# Predictions of a model fitted to DFT for real and hypothetical materials (not calculations)

formula; space group; case; method; remark; result
LaYTe (001) surface; P4/nmm; -; ML-RPBE; -; RPBE Ead(OOH) 1.80 eV
YTaBi₃O₈; P3c1; -; ML-r²SCAN+U; -; shear modulus of elasticity 35.8 GPa
R-3m NaErS2(10-14) on P-4m2 Ga2AsP(001) [zincblende (100)], fit 4; -; -; ML-r²SCAN+rVV10 with HSE06 band edges; 4f levels left out; ΔEv (film relative to the substrate) -1.92 eV
BaGe2P2; P42mc; C on P's site; ML-HSE06 hybrid DFT; further charges may be stable; (0/-) thermodynamic transition level above the valence band edge 0.26 eV
AuGa2 on Si(001), with segregated Se; -; -; ML-r²SCAN with HSE06 band edges; this method failed a lab check; Schottky barrier Φn 0.47 eV
Ca₂ZrTiSi₂O₁₀; P-1; Liᵢ center; ML-r²SCAN with HSE06 band edges; further charges may be stable; (+/0) thermodynamic transition level above the valence band edge 4.02 eV
cubic ZnAl₂O₄(110) with a cubic NaBr(100) overlayer; -; -; ML-r²SCAN+rVV10 with HSE06 band edges; -; ΔEv (film relative to the substrate) 0.47 eV
interface of AlGaSb (6.25% Al) with InP, (001) orientation, at the in-plane lattice constant of In₀.₃₇₅Al₀.₆₂₅Sb; -; -; ML-HSE06+SOC; this method failed a lab check; ΔEc (second layer relative to the first layer) -0.36 eV